Estimates, from a fitted model

Columns: ML-estimated bandgap [eV]; ML-estimated point of fusion [K]; ML-estimated enthalpy of formation [eV/atom]; ML-estimated average volume per atom [Å^3]; ML-estimated bulk modulus K [GPa]
AlAs₀.₇Sb₀.₃: 1.8, 1614, -0.48, 24.4, 69
chromium nickel phosphide Cr₀.₀₆Ni₀.₉₄P₂: 0.52, 1335, -0.43, 14.04, 140
erbium lutetium sulfide ErLu₃S₆: 2.5, 1903, -2.3, 23.0, 76
BaO₀.₀₆Se₀.₉₄: 3.3, 1975, -2.3, 34.9, 41.6
Cu1.8Zn0.2O: 2.1, 1372, -0.65, 12.91, 113
calcium gold sulfide Ca₅Au₂S₈: 2.0, 1413, -1.6, 22.8, 54
tetragonal Rb₂ZnSn₂Te₆ (P4/ncc): 1.0, 836, -0.60, 36.6, 15.8
rubidium potassium fluoride Rb₀.₉K₀.₁F: 9.9, 1003, -2.9, 22.5, 28.1
lithium strontium tin selenide Li₂SrSnSe₄: 2.2, 1204, -1.3, 25.1, 32.4
Ag₂CuGeSe₄: 0.9, 925, -0.24, 23.7, 54
rubidium praseodymium cadmium telluride RbPrCdTe₃: 1.8, 1259, -1.2, 36.8, 20.1
CsPbBr1.26Cl1.74: 2.7, 798, -1.6, 36.4, 18.1
Eu₃Ag₂Ge₂S₀.₄Se₇.₆: 2.0, 1169, -1.1, 25.9, 41.2
Yb2Te4SeO14: 3.3, 1205, -1.8, 14.88, 52
V₂K₃AsSe₁₁: 1.3, 811, -0.71, 27.4, 18.3
Ce₀.₀₃La₂.₉₇CuGeSe₇: 1.9, 1452, -1.6, 25.3, 57